Estimates, from a fitted model

# ML-estimated band gap [electron volts]; ML-estimated average atomic volume [Å³]; ML-estimated bulk modulus [GPa]; ML-estimated static relative permittivity
Cd4Si0.99Sn0.01S6Co0.005 = 2.78 22.9 47.7 10
In0.24Ga0.76N = 2.49 12.33 175 10
CeSBr = 2.54 27.0 49.2 12
Ga1.77Cu0.23Se2.85 = 1.86 24.1 45.5 10
Ti0.7K0.3As = 0.13 22.4 46.5 20
Ta2Tl4S10.25Se0.75 = 1.60 25.5 22.8 19
ErBiBr6 = 2.83 34.2 14.3 9
NbO2Br = 2.33 18.15 40.6 19
Cd2Hg2ZnS5 = 1.65 23.9 60 12
KTmO2 = 6.08 15.56 88 12
Cs2P0.2In1.8Cl6 = 2.73 32.1 19.7 10
Zr1.488Hf0.372CuS4 = 1.12 20.4 87 24
Ca2Sn0.99Ti0.01O4 = 5.08 12.96 133 12
Na4Nb2S11 = 2.17 22.5 25.6 9
SrCu2SnSe4 = 1.59 25.1 42.8 13
Sn0.53Ca0.47Se = 1.14 26.9 48.1 35
Ba2CoIn2O6 = 2.22 14.81 119 18
TbMnVO5 = 1.75 12.97 108 14
Ba2BiAsSe5 = 1.20 30.2 37.2 36
CaO6 (Pm-3m) = 2.02 14.29 25.6 6.3
KNdSnTe4 = 1.01 36.7 18.4 14
NaIn(BrO3)4 = 4.82 15.51 24.1 8
Ca0.5O2Sn0.5 = 4.01 12.46 143 13
Al0.9Mn0.1N = 5.06 10.83 199 10